Task: estimate the ML-r²SCAN result for hexagonal Y<sub>5</sub>Ge<sub>3</sub>Te<sub>3</sub>C<sub>2</sub> in P6<sub>3</sub>/mmc, No. 194.
Answer: resistivity ρ at 300 K 71 micro-ohm cm

Q: What does ML-r²SCAN give for the (100) surface of monoclinic MoOs<sub>2</sub>Ir<sub>2</sub> in Pm, No. 6?
A: The surface energy γ is 3.03 J/m².

Task: estimate the ML-r²SCAN result for monoclinic RuPdAs<sub>6</sub> in C2/m, No. 12.
Answer: G-modulus 73 GPa

Task: estimate the ML-r²SCAN result for a crystalline MoTiC<sub>2</sub> gate on a-Al<sub>2</sub>O<sub>3</sub> (remark: a learned potential made the glass).
Answer: work per unit area to separate the interface without relaxation 0.94 J/m²